Machine-learning estimates for real and hypothetical materials (not simulated directly)

We ran ML-r2SCAN+U on CuWO4 (copper tungsten oxide) [P-1] (remark: without LO-TO splitting) and found that its ω_max(Γ) is 935 cm⁻¹.
We ran ML-r²SCAN on Ge2 O6 Zr1 [Pnnm] (remark: without LO-TO splitting) and found that its ω_max(Γ) is 821 cm⁻¹.
We ran ML-r²SCAN on Au1 Cs1 Fe1 Hf1 Sb1 [F-43m] (remark: without LO-TO splitting) and found that its ω_max(Γ) is 212 cm⁻¹.
We ran ML-r²SCAN on Cr1 La1 O1 Se2 [Pnma] (remark: without LO-TO splitting) and found that its ω_max(Γ) is 521 cm⁻¹.